Estimated by a model fitted to DFT

Pnma ZrGe(010) on Pbcn Mo2C(010) | ML-r2SCAN+rVV10 | ideal work of separation (W_sep): 4 J/m^2
tetragonal Th2N2Te(103) covered by cubic HoTe(100) | ML-r2SCAN+rVV10 (remark: this method failed a lab check: work of separation) | ideal work of separation (W_sep): 1.1 J/m^2
P-6m2 MoP(10-10) on Pm-3m TiRe(111) | ML-r2SCAN+rVV10 | ideal work of separation (W_sep): 4.5 J/m^2
hexagonal Tc(0001) covered by monoclinic ZrTe3(001) | ML-r2SCAN+rVV10 | ideal work of separation (W_sep): 1.8 J/m^2
orthorhombic P2O5(100) covered by cubic Ti3InN(100) | ML-r2SCAN+rVV10 (remark: this method failed a lab check: work of separation) | ideal work of separation (W_sep): 0.6 J/m^2
tetragonal W5Si3(100) covered by hexagonal Re(0001) | ML-r2SCAN+rVV10 | ideal work of separation (W_sep): 3.7 J/m^2
tetragonal Cu2HgGeS4(110) covered by cubic NdHg(110) | ML-r2SCAN+rVV10 (remark: this method failed a lab check: work of separation) | ideal work of separation (W_sep): 2.3 J/m^2
monoclinic Y2Si2O7(110) covered by cubic MgS(100) | ML-r2SCAN+rVV10 | ideal work of separation (W_sep): 0.8 J/m^2